Surrogate-model predictions

Crystal & Case & Theory & Binding energy evaluated at the conduction band's bottom [eV] \\
\hline
bixbyite In2O3 & Mo_In-Ti_In pair & ML-predicted HSE06 & -0.29 \\